Surrogate-model predictions

When the NbIr(110)/TiGa3(101) interface is calculated with ML-r2SCAN+rVV10, the ideal work of separation (W_sep) is 3.91 J/m².

We ran ML-r2SCAN+rVV10 on the Ir2Si(010)/MnGa(001) interface and found that its ideal work of separation (W_sep) is 4.44 J/m².

When the TiSe2(0001)/MnBi(10-10) interface is calculated with ML-r2SCAN+rVV10, the ideal work of separation (W_sep) is 0.36 J/m².

When the FeNi(100)/BaZnOS(110) interface is calculated with ML-r2SCAN+rVV10 (remark: this method failed a lab check: work of separation), the ideal work of separation (W_sep) is 1.92 J/m².

When the Al(111)/Ta(111) interface is calculated with ML-r2SCAN+rVV10, the ideal work of separation (W_sep) is 4.32 J/m².

We ran ML-r2SCAN+rVV10 on P-31m Ta2N(11-2-1) on Pm-3m CsBr(110) (remark: this method failed a lab check: work of separation) and found that its ideal work of separation (W_sep) is 0.5 J/m².

We ran ML-r2SCAN+rVV10 on the Pd-terminated delafossite-structured PdCoO2(0001)/Hf(0001) interface (remark: this method has passed no lab check, and failed one on pairs that react) and found that its separation work is 6.06 J/m².

We ran ML-r2SCAN+rVV10 on the orthorhombic perovskite-structured YAlO3(001)/Ta(110) interface (remark: this method failed a lab check: a work of adhesion's change between two substrates) and found that its separation work is 2.12 J/m².

When the ScGe(111)/Ta2Te3(20-1) interface is calculated with ML-r2SCAN+rVV10, the ideal work of separation (W_sep) is 0.67 J/m².

When the β-Co(100)/SiS2(010) interface is calculated with ML-r2SCAN+rVV10 (remark: this method failed a lab check: work of separation), the ideal work of separation (W_sep) is 1.99 J/m².

When the TaP(101)/MoSe2(0001) interface is calculated with ML-r2SCAN+rVV10 (remark: this method failed a lab check: work of separation), the ideal work of separation (W_sep) is 0.47 J/m².

We ran ML-r2SCAN+rVV10 on the Au(100)/HoTl(111) interface and found that its ideal work of separation (W_sep) is 2.71 J/m².

When the Pt(111)/Sn(101) interface is calculated with ML-r2SCAN+rVV10, the ideal work of separation (W_sep) is 3.27 J/m².

We ran ML-r2SCAN+rVV10 on Pnma Ca2Si(001) on R-3c Al2O3(01-12) and found that its ideal work of separation (W_sep) is 1.14 J/m².

We ran ML-r2SCAN+rVV10 on the β-Co(111)/KSnAs(10-10) interface (remark: this method failed a lab check: work of separation) and found that its ideal work of separation (W_sep) is 1.36 J/m².

When Cmcm NbB(001) on P63/mmc AuSn(10-10) is calculated with ML-r2SCAN+rVV10, the ideal work of separation (W_sep) is 2.51 J/m².

We ran ML-r2SCAN+rVV10 on the YBO3(100)/ThNiSn(110) interface and found that its ideal work of separation (W_sep) is 1.97 J/m².

When Pnma SrV2O6(100) on P-3m1 SrMg2N2(0001) is calculated with ML-r2SCAN+rVV10, the ideal work of separation (W_sep) is 0.57 J/m².

We ran ML-r2SCAN+rVV10 on the Al(110)/Mo3Ga(111) interface and found that its ideal work of separation (W_sep) is 4.02 J/m².

When the SiGe(110)/BaWO4(001) interface is calculated with ML-r2SCAN+rVV10, the ideal work of separation (W_sep) is 0.77 J/m².

When the Mg2Si(110)/OsSb2(010) interface is calculated with ML-r2SCAN+rVV10, the ideal work of separation (W_sep) is 1.35 J/m².

We ran ML-r2SCAN+rVV10 on the CrO2(100)/Ba2ZnBi2(110) interface (remark: this method failed a lab check: work of separation) and found that its ideal work of separation (W_sep) is 1.31 J/m².

When the CaZnF4(001)/RuGe(100) interface is calculated with ML-r2SCAN+rVV10, the ideal work of separation (W_sep) is 0.59 J/m².

We ran ML-r2SCAN+rVV10 on I4/mmm In(110) on C2/m TaSb2(10-1) and found that its ideal work of separation (W_sep) is 1.25 J/m².

When the Ti5Se4(100)/LaBi(100) interface is calculated with ML-r2SCAN+rVV10, the ideal work of separation (W_sep) is 0.52 J/m².

We ran ML-r2SCAN+rVV10 on the B-terminated aluminium diboride-structured ScB2(0001)/K(110) interface (remark: this method has passed no lab check, and failed one on pairs that react) and found that its separation work is 1.82 J/m².

We ran ML-r2SCAN+rVV10 on the CaO2(001)/CaBr2(110) interface and found that its ideal work of separation (W_sep) is 0.23 J/m².

We ran ML-r2SCAN+rVV10 on the ScPt(110)/Be(0001) interface and found that its ideal work of separation (W_sep) is 2.82 J/m².

We ran ML-r2SCAN+rVV10 on the Co2MnSi(211)/Sn(110) interface and found that its ideal work of separation (W_sep) is 2.48 J/m².

We ran ML-r2SCAN+rVV10 on Cmcm YSi(010) on I-42d CuInS2(103) (remark: this method failed a lab check: work of separation) and found that its ideal work of separation (W_sep) is 2.06 J/m².

We ran ML-r2SCAN+rVV10 on the LaSe(100)/ScGe2(010) interface and found that its ideal work of separation (W_sep) is 1.84 J/m².

We ran ML-r2SCAN+rVV10 on the ZnV2O6(001)/MgTa2O6(100) interface and found that its ideal work of separation (W_sep) is 1.54 J/m².